compound, method, remark, density [g/cm³]
amorphous Ge24Si26Se27Te23, ML-r2SCAN+rVV10, a learned potential made the glass, 4.28
"amorphous Y–Ir–Te–Se (8 at.% Y, 7 at.% Ir, 7 at.% Te and 78 at.% Se)", ML-r2SCAN+rVV10, a learned potential made the glass, 4.87
amorphous In₀.₄₃Ta₀.₃₃Zn₀.₂₄Ox, ML-r2SCAN+rVV10, a learned potential made the glass, 7.24
"amorphous Ge–Te–Se (45 at.% Ge, 9 at.% Te and 46 at.% Se)", ML-r2SCAN+rVV10, a learned potential made the glass, 4.80
amorphous Si55Ge39Nb6 oxide, ML-r2SCAN+rVV10, a learned potential made the glass, 2.87
"amorphous Ge–As–Te–S (11 at.% Ge, 13 at.% As, 62 at.% Te and 14 at.% S)", ML-r2SCAN+rVV10, a learned potential made the glass, 5.07
amorphous Ge62Zr38 oxide, ML-r2SCAN+rVV10, a learned potential made the glass, 4.54
amorphous Ga63As11Se26, ML-r2SCAN+rVV10, a learned potential made the glass, 5.14
amorphous Al₀.₅₆Si₀.₂₅Zr₀.₁₉Ox, ML-r2SCAN+rVV10, a learned potential made the glass, 3.42
amorphous Si41B30Ca29 oxynitride with 44% N, ML-r2SCAN+rVV10, a learned potential made the glass, 2.64
amorphous indium aluminum oxide (Al/(In+Al) = 0.04), ML-r2SCAN+rVV10, a learned potential made the glass, 6.78
amorphous In54Mg41Ga5 oxide, ML-r2SCAN+rVV10, a learned potential made the glass, 5.55
amorphous Sn₀.₅₇Nb₀.₃₅Zn₀.₀₈Ox, ML-r2SCAN+rVV10, a learned potential made the glass, 5.76
amorphous arsenic-antimony (75 at.% As and 25 at.% Sb), ML-r2SCAN+rVV10, a learned potential made the glass, 5.32
amorphous YAlOx (Y:Al = 58:42), ML-r2SCAN+rVV10, a learned potential made the glass, 4.41
"amorphous As–Sb–P–S (20 at.% As, 45 at.% Sb, 9 at.% P and 26 at.% S)", ML-r2SCAN+rVV10, a learned potential made the glass, 4.89
"amorphous Ge–Sb–Te (26 at.% Ge, 6 at.% Sb and 68 at.% Te)", ML-r2SCAN+rVV10, a learned potential made the glass, 5.50
amorphous As56Se32Te12, ML-r2SCAN+rVV10, a learned potential made the glass, 4.71
amorphous Si88Sn12 oxide, ML-r2SCAN+rVV10, a learned potential made the glass, 2.66
amorphous Zr₀.₄₃Si₀.₄₃Nb₀.₁₄Ox, ML-r2SCAN+rVV10, a learned potential made the glass, 3.88
amorphous Hf37Nb36Si27 oxide, ML-r2SCAN+rVV10, a learned potential made the glass, 5.35
amorphous Ta88Zn12 oxide, ML-r2SCAN+rVV10, a learned potential made the glass, 7.47
amorphous Al₀.₇₄Ba₀.₂₆Ox, ML-r2SCAN+rVV10, a learned potential made the glass, 3.77
amorphous P₀.₆₆La₀.₁₉Hf₀.₁₅Ox, ML-r2SCAN+rVV10, a learned potential made the glass, 4.03